Machine-learning estimates, not calculations

{"compound": "bixbyite In2O3", "space_group": "Ia-3", "system": "complex of an extra Fe atom between lattice sites and substitutional La on the In site at nearest-neighbour separation", "method": "surrogate HSE06", "remark": "shallow levels aren't counted", "location of ε(+1/0) above the valence band edge [eV]": 2.57}
{"compound": "diamond (C)", "system": "nearest-neighbour pair of a single Na interstitial and Ge occupying one C site", "method": "ML-predicted HSE06", "neutral-state association energy [eV]": -0.12}
{"compound": "rhombohedral LaAlO3", "system": "interstitial La next to interstitial Ni", "method": "estimated HSE06", "remark": "shallow levels aren't counted", "+5/+4 thermodynamic level below the CBM [eV]": 3.55}
{"compound": "bulk 2H-MoS2", "system": "Re_Mo substitution next to a Fe_i interstitial", "method": "ML-HSE06", "binding energy associated with Re_Mo(0) + Fe_i(+1) → Re_Mo–Fe_i(+1) [eV]": 0.29}
{"compound": "monoclinic ZrO2", "system": "complex of S substituting for O and a F_i interstitial", "method": "ML-HSE06", "binding energy (positive if they attract) (S_O(0) + F_i(-1) → S_O–F_i(-1)) [eV]": 0.49}
{"compound": "β-Ga2O3", "system": "Mo substituting for Ga directly beside interstitial H", "method": "ML-estimated HSE06", "remark": "shallow levels aren't counted", "ε(+3/+2) above the valence band maximum [eV]": 1.67}
{"compound": "α-quartz SiO2", "system": "K_i-Li_i complex", "method": "ML-estimated HSE06", "remark": "shallow levels aren't counted", "+2/0 level below the conduction band minimum [eV]": 2.75}
{"compound": "TiO2", "space_group": "P42/mnm", "system": "Fe interstitial carrying total charge +4, rutile", "method": "ML-estimated HSE06", "diffusion barrier [eV]": 1.39}